{"formula": "Mg4Al3GeMoS12", "sg": "P1", "xc": "ML-HSE06", "predicted bandgap [eV]": 1.98}
{"formula": "BeNiSn2As4", "sg": "I-42m", "xc": "ML-HSE06", "predicted bandgap [eV]": 0.00}
{"formula": "Ba2TeSe2", "sg": "I4/mmm", "xc": "ML-DD-RSH-CAM with spin-orbit coupling", "predicted bandgap [eV]": 2.03}
{"formula": "Se10F16O4S2", "sg": "P-1", "xc": "ML-HSE06", "predicted bandgap [eV]": 2.78}
{"formula": "BiIn3(BO3)4", "sg": "R32", "xc": "ML-HSE06", "predicted bandgap [eV]": 4.76}
{"formula": "CoV(ScO3)2", "sg": "R-3", "xc": "ML-HSE06", "predicted bandgap [eV]": 2.70}
{"formula": "SbLa3O6", "sg": "P41", "xc": "ML-DD-r2SCANH with spin-orbit coupling", "predicted bandgap [eV]": 4.34}
{"formula": "In2WO6", "sg": "P2/c", "xc": "ML-DD-r2SCANH with spin-orbit coupling", "predicted bandgap [eV]": 4.72}